Learned estimates of DFT results for real and hypothetical materials (not simulated directly).

Q: What does ML-r²SCAN+U+rVV10 give for Br6FePo (P-1)?
A: The electron density of states mass is 2.7 m_e.

Q: What does ML-r²SCAN+U give for Zn3Ni2Al4O12 (C2/c)?
A: The electron density of states mass is 2.9 m_e.

Q: What does ML-r²SCAN+rVV10 give for Cd3AsBr2Cl (P4/mmm)?
A: The electron density of states mass is 0.191 m_e.

Q: What does ML-r²SCAN+rVV10 give for sodium metavanadate (NaVO3) (R3c)?
A: The electron density of states mass is 8.9 m_e.

Task: estimate the ML-r²SCAN+U result for CoNa3O6 (Cmmm).
Answer: electron density of states mass 5.5 m_e

Q: What does ML-r2SCAN meta-GGA give for In2N4Sr3 (C2/c)?
A: The electron density of states mass is 0.189 m_e.

Q: What does ML-r2SCAN meta-GGA give for LaO2SeSm (P3m1)?
A: The electron density of states mass is 1.43 m_e.

Task: estimate the ML-r2SCAN meta-GGA result for GaInO5Sr2 (Cmc2_1).
Answer: electron density of states mass 0.33 m_e

Task: estimate the ML-r²SCAN+rVV10 result for Br7Ta3Te (Cm).
Answer: electron density of states mass 4.2 m_e

Q: What does ML-r²SCAN+U give for NIn4VAs2O7 (P21/c)?
A: The electron density of states mass is 2.64 m_e.

Task: estimate the ML-r²SCAN+rVV10 result for ClGe11H15N4 (P2_1).
Answer: electron density of states mass 2.58 m_e

Q: What does ML-r²SCAN+rVV10 give for CaGa2Te4 (I422)?
A: The electron density of states mass is 0.216 m_e.

Q: What does ML-r²SCAN+rVV10 give for KUBr6 (R-3)?
A: The electron density of states mass is 10.9 m_e.

Q: What does ML-r²SCAN+rVV10 give for C6H4B2Cl6As2Se (C2/c)?
A: The electron density of states mass is 4.4 m_e.

Q: What does ML-r²SCAN+U give for Fe3MgS12W4 (Pnma)?
A: The electron density of states mass is 4.7 m_e.

Q: What does ML-r²SCAN+rVV10 give for C6H10ZnN8O6 (P-1)?
A: The electron density of states mass is 9.5 m_e.

Q: What does ML-r²SCAN+rVV10 give for PoSe6Sn2 (C2/m)?
A: The electron density of states mass is 0.65 m_e.

Task: estimate the ML-r²SCAN+rVV10 result for Si3GeS7O2 (P-1).
Answer: electron density of states mass 2.15 m_e

Q: What does ML-r²SCAN+U give for LaO9V4Y (Pn-3)?
A: The electron density of states mass is 6.2 m_e.

Task: estimate the ML-r2SCAN meta-GGA result for K2O7Rb2V2 (P4/mmm).
Answer: electron density of states mass 7.4 m_e

Task: estimate the ML-r²SCAN+rVV10 result for H12N2O6P12PdV2 (P-1).
Answer: electron density of states mass 5.7 m_e

Task: estimate the ML-r2SCAN meta-GGA result for Sn3Si2O(PO4)6 (R-3).
Answer: electron density of states mass 0.65 m_e

Task: estimate the ML-r²SCAN+U result for ClMnO4 (P2/c).
Answer: electron density of states mass 3.4 m_e

Q: What does ML-r²SCAN+rVV10 give for In2N2Sr (R-3m)?
A: The electron density of states mass is 0.102 m_e.

Task: estimate the ML-r2SCAN meta-GGA result for BiNb2O8Sb (Cmmm).
Answer: electron density of states mass 2.18 m_e

Q: What does ML-r2SCAN meta-GGA give for NaRh2Se3 (P-3m1)?
A: The electron density of states mass is 1.05 m_e.

Q: What does ML-r2SCAN meta-GGA give for F3KRb2 (Immm)?
A: The electron density of states mass is 0.51 m_e.

Task: estimate the ML-r2SCAN meta-GGA result for GdHSSe (P2_1/m).
Answer: electron density of states mass 5.3 m_e

Task: estimate the ML-r2SCAN meta-GGA result for Al7Ga24N32Sc (P1).
Answer: electron density of states mass 0.217 m_e

Q: What does ML-r2SCAN meta-GGA give for SrGdKS3 (C2/m)?
A: The electron density of states mass is 1.08 m_e.

Q: What does ML-r2SCAN meta-GGA give for AsBa4Cd2O7PSr4 (R3)?
A: The electron density of states mass is 0.35 m_e.

Q: What does ML-r²SCAN+rVV10 give for KLi2IBr2 (Cmc21)?
A: The electron density of states mass is 0.38 m_e.